To the reader: each result here is what a machine-learned model estimates the named functional would give, not a calculation or measurement. Some random noise has been added.

System: Nb(110)/LaOCl(001) (matlockite structure) with B impurities at 3.0e14 cm⁻² between film and substrate (remark: not checked against measurements); functional: ML-predicted r2SCAN; work of separation after relaxation: 0.5 J/m2.
For the relaxed work of separation (cost per unit area of detaching the film, with the impurity on the more favourable face) of the Pd(001)/rutile-type TiO2(110) interface with a sheet density of 1.0e15 N atoms per cm² (remark: this method failed a lab check: a work of adhesion's change between two substrates), ML-predicted r2SCAN+rVV10 yields 0.4 J/m².
Density functional theory with ML-predicted r2SCAN puts the film-substrate work of separation (including relaxation, with the impurity remaining on the surface where it is more stable) for a layer of Ru(0001) on a substrate of O-ended PdCoO2(0001) (delafossite structure) with Al at an areal density of 6.3 nm^-2 sandwiched between them (remark: not checked against measurements) at 2.53 J/m2.
We consider the Re(0001)/baddeleyite-type ZrO2(-111) interface with F impurities at 4.5e14 cm⁻² (remark: not checked against measurements), for which the ML-predicted r2SCAN work of separation (relaxed separated slabs minus the joined interface, per unit area, with the impurity on its preferred side) is 1.1 J/m2.
Going by ML-predicted r2SCAN+rVV10, the impurity-modified work of separation for an overlayer of Au(001) on W2C(101) (ζ-Fe2N structure) with an amount of C equivalent to 1.00 ML at the buried interface (remark: this method has passed no lab check, and failed one on pairs that react) should be about 1.5 J/m2.
In this work, the relaxed film-substrate work of separation for Cu(111) on MnP-type NiGe(011) with 2.8 P atoms per square nanometre where the two meet (remark: this method has passed no lab check, and failed one on pairs that react) at the ML-predicted r2SCAN+rVV10 level is about 2.2 J/m².
Within ML-predicted r2SCAN+rVV10, the work of separation (relaxed, with the impurity staying on whichever surface gives the lower energy) for Cr(110) on sinoite-type Si2N2O(110) with 3.3 F atoms per square nanometre where the two meet (remark: this method failed its lab check) comes to 1.93 J/m2.
